These calculated values have been blurred a little, so none is exact.

For reference, the approximate HSE06 binding energy (positive if they attract) (B_C(0) + P_Si(+1) → B_C–P_Si(+1)) for the B_{C}–P_{Si} complex in 4H-silicon carbide is about 0.52 eV.
The table lists the approximate HSE06 binding energy (positive if they attract) (Fermi level at the conduction band's bottom) for P on Ge's site next to Si on Ge's site in diamond-cubic Ge (Fd-3m) as about -0.2 eV.
[approximate HSE06] The binding energy (positive if they attract) (Fermi level at the conduction band's bottom) for the In_{Ga}–Liᵢ complex in hexagonal gallium nitride is about 0.1 eV.
Method: approximate HSE06; property: binding energy (positive if they attract) (Fermi level at the conduction band's bottom); structure: the Si_{C}–V_{C} complex in 4H-silicon carbide (remark: Si_C–v_C(-2) can rearrange into a lower defect; Si_C–v_C can rearrange into a lower defect); value: about 1.3 eV.
